Ba4Ga2O7 (space group P21/c), K on Ba's site
functional: ML-HSE06
remark: further charges may be stable
trap level Et − Ev (+/0): 0.45 eV